ML estimates for real and hypothetical materials (not calculations).

P3₂21 SiO₂(01-11) grown on P-3m1 Er₂O₂Se(0001)
functional: ML-r2SCAN+rVV10
remark: this method failed a lab check
work of separation W_sep: 2.24 J m-2

Ba₃AuAs (C2/m, no. 12), gold hopping between interstitial positions, path: the easiest
functional: ML-r2SCAN on a learned potential's paths
barrier height for migration: 0.51 eV

Sr4Mg7NiO12 (I-4)
functional: ML-DD-r2SCANH with spin-orbit coupling
estimated energy gap: 5.15 eV

amorphous Te52Nb37Bi11 oxide
functional: ML-r2SCAN+rVV10
remark: a learned potential made the glass
mass density: 5.46 g/cc

Sr₃Sc₂TeO₉ (P6₃mc, no. 186)
functional: ML-r²SCAN
remark: without LO-TO splitting
highest phonon wavenumber at q = 0 (without LO–TO splitting): 813 cm⁻¹

Nb₆V₆Cu₂Mo₅W₅ (R3m, no. 160)
functional: ML-r²SCAN
bulk modulus K: 226 GPa

SrMn₃Ni₂P₃O₁₅ (C2/c, no. 15)
functional: ML-r2SCAN+U
effective mass of holes: 6.3 m_0

amorphous Nb50Al24H14Si12 at 1.729 g/cm³
functional: ML-r2SCAN+rVV10
remark: a learned potential made the glass
Young modulus: 129 GPa

Fm-3m Cs₂TeBr₆(100) grown on Fm-3m Tl₂PtCl₆(111)
functional: ML-r2SCAN+rVV10
remark: this method failed a lab check
work of separation W_sep: 0.24 J m-2

BeTe(001) contacted by MnSi
functional: ML-r²SCAN
interfacial energy σ: 2.32 J m-2

Hf6Zr8N19 (C2/m), (20-1) surface
functional: an ML model of the study of adsorption in HSE06 (starting from r2SCAN's structures)
CO adsorption energy (HSE06): -1.31 eV

lanthanum trialuminide (LaAl₃) (Pm-3m, no. 221), (2 2 1) slab
functional: ML-r²SCAN
electron work function: 3.39 eV

melt-quenched amorphous WZnB (atomic ratio W:Zn:B = 48:9:43)
functional: ML-r²SCAN
remark: a learned potential made the glass
per-atom formation energy: 0.10 eV atom⁻¹

ordoñezite (zinc antimonate), Ta(Zn)
functional: ML-HSE
remark: further charges may be stable
ε(+/0) − E_v: 2.82 eV

(Ge,W)O_x-inserted amorphous SiO₂/HfO₂ (inserted cations: 50% Ge, 50% W)
functional: ML-r²SCAN
remark: a learned potential made the glass; this method failed a lab check; the HfO2 is largely crystalline
V_th shift: -0.198 V

As(01-12)/GeSe monolayer junction
functional: ML-r2SCAN+rVV10
energy per unit area to separate the interface into unrelaxed slabs: 0.43 J m-2

Ru₆Si (R-3m, no. 166)
functional: ML-r2SCAN, quasi-harmonic to first order
mean linear thermal expansion coefficient at 300 K from r2SCAN: 7.5 ppm/K

interface of In₀.₅Ga₀.₅As₀.₉₃₇₅Sb₀.₀₆₂₅ with In₀.₀₆₂₅Al₀.₇₅Ga₀.₁₈₇₅Sb (substrate: GaSb(001))
functional: ML-HSE06+SOC
remark: this method failed a lab check
CBM of the second layer relative to the first layer: 1.32 eV

Mg₇Sn₂Bi₂ (P6₃/mcm, no. 193)
functional: ML-r2SCAN, quasi-harmonic to first order
mean linear thermal expansion coefficient at 300 K from r2SCAN: 19.5 ppm/K

Cd₄Te₃S (Pmm2, no. 25), at 300 K
functional: ML-r2SCAN+rVV10
isotopically pure lattice thermal conductivity: 3.4 W/(m K)

Ag(111) on an YAlO₃(001) (orthorhombic perovskite type) substrate
functional: ML-r2SCAN+rVV10
remark: this method failed a lab check
work of separation W_sep: 0.86 J m-2

largely disordered BaTi on amorphous HfSiO4 with 4.5 O/nm² between them
functional: ML-r²SCAN
remark: a learned potential made the glass; this method failed a lab check
Φ_m,eff: 3.50 eV

TlPt₂Se₃ (P-3m1, no. 164), P(Se), in the growth that favours it most
functional: ML-r2SCAN with HSE06 band edges
remark: further charges may be stable
E_form (E_F at midgap): 0.86 eV

Cu₂CdGeTe₂Se₂ (C2, no. 5), Br(Te)
functional: ML-r2SCAN+rVV10 with HSE06 band edges
remark: further charges may be stable
acceptor ionization energy (0/-): 0.75 eV